Output of a DFT surrogate for known or invented materials (not first-principles results)

Q: What does ML-r²SCAN give for rhombohedral WBi6O12 (#148) (calculated at 300 K)?
A: The lattice thermal conductivity without isotope scattering is 1.9 W/mK.

Q: What does ML-r²SCAN give for a single Hf ↔ Y site swap in tetragonal YHfN2 (#123) (charge: 0)?
A: The E_f (close antisite pair) is -0.2 eV.

Task: estimate the ML-r²SCAN, quasi-harmonic to first order result for orthorhombic FeTiHf3B3 (#63).
Answer: average linear CTE at 300 K (r2SCAN) 6 ×10⁻⁶ K⁻¹

Task: estimate the ML-r²SCAN result for the (100) surface of Rb2WO4 (C2/m) (from the bulk band edges).
Answer: ionisation energy 5.4 eV

Q: What does ML-r²SCAN+rVV10 give for glassy Se-As-La (27 at.% As and 18 at.% La, balance Se) (remark: a learned potential made the glass)?
A: The mass density is 5.1 g/cm^3.

Task: estimate the ML-r²SCAN with HSE06's shift result for amorphous Ga8Te55S37 (remark: a learned potential made the glass; this method failed a lab check).
Answer: estimated optical band gap (Tauc) 0.6 eV

Q: What does ML-HSE06+SOC give for an In0.1875Ga0.8125N/Al0.1875Ga0.8125N heterostructure, coherently strained to (0001)-oriented GaN (remark: this method failed a lab check)?
A: The conduction band offset E_c(Al0.1875Ga0.8125N) − E_c(In0.1875Ga0.8125N) is 0.7 eV.

Task: estimate the ML model of a dielectric-dependent hybrid+SOC result for PbSnO3/SrZr0.75Hf0.25O3 on Ba0.5Pb0.5HfO3(001) (remark: this method failed a lab check).
Answer: conduction band offset E_c(SrZr0.75Hf0.25O3) − E_c(PbSnO3) 2.1 eV

Task: estimate the ML-r²SCAN+U+rVV10 result for K2SnMnBr6 (R-3).
Answer: effective mass of holes 1.2 m₀

Task: estimate the ML-r²SCAN result for a neutral missing oxygen atom (VO) in triclinic Nb15MnLaCa7O48 (#1) (O-rich).
Answer: defect formation energy 2.6 eV

Q: What does ML-r²SCAN on a learned potential's paths give for interstitial sulfur (S_i) diffusion in tetragonal ordered Cd0.2Zn0.8S (#119) (path: the easiest)?
A: The migration energy ΔE_m is 0.4 eV.

Q: What does ML-r²SCAN with HSE06 band edges give for HfGe on a gallium nitride (000-1) substrate (remark: this method failed a lab check)?
A: The n-type SBH is 0.7 eV.

Task: estimate the ML-r²SCAN+rVV10 result for Pr7RhAuSe7Cl11 (P4/nmm).
Answer: effective mass of holes 1.5 m₀

Task: estimate the ML-r²SCAN result for KLaPdO3 (C2/m).
Answer: effective mass of holes 3.1 m₀

Task: estimate the ML model of the study of adsorption in HSE06+D4 (starting from r²SCAN's structures) result for a (010)-oriented orthorhombic NbTi2C3 surface (#62).
Answer: ΔE_ads(HCOO) at the HSE06-D4 level -1.4 eV

Q: What does ML-r²SCAN give for amorphous SiO2/HfO2 with an oxide layer of 50% Ho and 50% W (remark: a learned potential made the glass; this method failed a lab check; the HfO2 is largely crystalline)?
A: The ΔVt is -0.19 V.